Surrogate-model predictions for real and hypothetical materials (not simulated directly).

formula	method	remark	Young's modulus (Y) [GPa]
melt-quenched amorphous Zr$_{0.63}$Si$_{0.37}$O$_{1.77}$N$_{0.15}$	ML-r2SCAN+rVV10	a learned potential made the glass	113
amorphous Ni57Si43 oxynitride with 12% N	ML-r2SCAN+rVV10	a learned potential made the glass	94
melt-quenched amorphous HfO$_2$-In$_2$O$_3$-WO$_3$ (molar ratio 61.5:28.2:10.3)	ML-r2SCAN+rVV10	a learned potential made the glass	117
melt-quenched amorphous SiO$_2$-Lu$_2$O$_3$-TiO$_2$-Al$_2$O$_3$ (molar ratio 44.6:14.6:28:12.7)	ML-r2SCAN+rVV10	a learned potential made the glass	96
melt-quenched amorphous Se$_{46}$Ba$_{33}$As$_{21}$	ML-r2SCAN+rVV10	a learned potential made the glass	26.6
melt-quenched amorphous La$_{83}$H$_{17}$ (mass density 2.067 g cm⁻³)	ML-r2SCAN+rVV10	a learned potential made the glass	33.4
amorphous Hf42La33Ni25 oxide	ML-r2SCAN+rVV10	a learned potential made the glass	108
melt-quenched amorphous La$_2$O$_3$-HfO$_2$ (molar ratio 46:54)	ML-r2SCAN+rVV10	a learned potential made the glass	96
melt-quenched amorphous Se$_{77}$Ge$_{17}$Sb$_6$	ML-r2SCAN+rVV10	a learned potential made the glass	13.7
amorphous Al36Si34Ba30 oxide	ML-r2SCAN+rVV10	a learned potential made the glass	63
amorphous Ti52Bi26Se22 oxide	ML-r2SCAN+rVV10	a learned potential made the glass	70
amorphous In58Ta27Zn15 oxide	ML-r2SCAN+rVV10	a learned potential made the glass	103
amorphous Zr46Hf34Si20 oxide	ML-r2SCAN+rVV10	a learned potential made the glass	124
a-Fe$_{87}$Nb$_{13}$	ML-r²SCAN	a learned potential made the glass; the modulus is about 15% above a fully relaxed glass's	143
melt-quenched amorphous In$_{0.84}$Y$_{0.16}$O$_{1.39}$N$_{0.07}$	ML-r2SCAN+rVV10	a learned potential made the glass	107
melt-quenched amorphous Ga$_2$O$_3$-ZnO (molar ratio 52.7:47.3)	ML-r2SCAN+rVV10	a learned potential made the glass	103
melt-quenched amorphous Ta$_2$O$_5$-ZnO (molar ratio 53.8:46.2)	ML-r2SCAN+rVV10	a learned potential made the glass	93
melt-quenched amorphous MgO-HfO$_2$-PbO (molar ratio 59:24:17)	ML-r2SCAN+rVV10	a learned potential made the glass	100
melt-quenched amorphous Fe$_{44}$P$_{42}$Si$_{14}$	ML-r²SCAN	a learned potential made the glass; the modulus is about 15% above a fully relaxed glass's	161
melt-quenched amorphous Ta$_2$O$_5$-TiO$_2$-Nb$_2$O$_5$-ZrO$_2$ (molar ratio 26.4:37.5:12.5:23.6)	ML-r2SCAN+rVV10	a learned potential made the glass	99
melt-quenched amorphous SrO	ML-r2SCAN+rVV10	a learned potential made the glass	52.5
melt-quenched amorphous Al$_{0.38}$Si$_{0.28}$Sr$_{0.2}$Hf$_{0.14}$O$_{1.32}$N$_{0.2}$	ML-r2SCAN+rVV10	a learned potential made the glass	101
melt-quenched amorphous Al$_2$O$_3$/B$_2$O$_3$-doped SiO$_2$ (8.9 mol% Al$_2$O$_3$ and 2.2 mol% B$_2$O$_3$)	ML-r2SCAN+rVV10	a learned potential made the glass	70
melt-quenched amorphous Al$_2$O$_3$-Nb$_2$O$_5$-La$_2$O$_3$-SiO$_2$ (molar ratio 47.2:25.9:12:14.8)	ML-r2SCAN+rVV10	a learned potential made the glass	104